Rough figures, taken from calculations and perturbed at random.

For the metastable (+5/+4) level relative to the valence band maximum of a hydrogen interstitial next to nitrogen incorporated on the oxygen sublattice in baddeleyite-type HfO2 (remark: the host may rearrange around N_O–H_i(+5); N_O–H_i(+5) may not be converged), approximate HSE06 hybrid DFT yields 0.8 eV.
What does approximate PBE0 give for the metastable (-1/-2) level relative to the valence band maximum of the yttrium vacancy in C-type O3Y2? about 2.23 eV.
With approximate r2SCAN meta-GGA, the metastable (+2/+1) level relative to the valence band maximum for zirconium incorporated on the hafnium sublattice next to carbon incorporated on the oxygen sublattice in ferroelectric orthorhombic HfO2 is about 2.48 eV.
The approximate HSE06 hybrid DFT metastable (-1/-2) level relative to the valence band maximum for Al on Zr's site next to Sr on Zr's site in monoclinic ZrO2 (P21/c) (remark: the host may rearrange around Al_Zr–Sr_Zr(-1)) is about 2.0 eV.
System: scandium incorporated on the gallium sublattice next to phosphorus incorporated on the nitrogen sublattice in wurtzite GaN (P63mc, No. 186); functional: approximate r2SCAN meta-GGA; metastable (+4/+3) level relative to the valence band maximum: about -0.26 eV.
Approximate r2SCAN meta-GGA | the gallium vacancy next to sulfur incorporated on the oxygen sublattice in monoclinic Ga2O3 (remark: S_O–v_Ga(+5) may not be converged; S_O–v_Ga can rearrange into a lower defect) | metastable (+5/+4) level relative to the valence band maximum | 0.94 eV
Result for P on Si's site next to interstitial H in β-Si3N4 (P63/m), approximate r2SCAN meta-GGA level, metastable (0/-1) level relative to the valence band maximum: 4.12 eV.
The approximate r2SCAN meta-GGA metastable (0/-1) level relative to the valence band maximum for a gallium–arsenic divacancy in CuAu-I ordered As2GaIn (P-4m2, No. 115, chemically ordered alloy) is about -0.1 eV.
Method: approximate r2SCAN meta-GGA; property: metastable (+3/+2) level relative to the valence band maximum; structure: nitrogen incorporated on the oxygen sublattice next to indium incorporated on the tin sublattice in rutile O2Sn; value: about 0.58 eV.
With approximate r2SCAN meta-GGA, the metastable (-2/-3) level relative to the valence band maximum for tungsten incorporated on the hafnium sublattice in baddeleyite-type HfO2 (remark: some electrons of W_Hf(-3) may be the host's own) is about 4.66 eV.
For a native oxygen interstitial in HfO2 (Pca21, No. 29), we find the approximate r2SCAN meta-GGA metastable (-1/-2) level relative to the valence band maximum to be 1.66 eV.
